Estimated by a model fitted to DFT

- P-3m1 PtTe2(0001) on F-43m CdS(111)A: ML-r2SCAN+rVV10 (remark: this method failed a lab check: work of separation) interface separation energy 0.43 J/m²
- Pb(111)/CaMoO₄(001): ML-r2SCAN+rVV10 (remark: this method failed a lab check: a work of adhesion's change between two substrates) work of interfacial separation per unit area 0.34 J/m²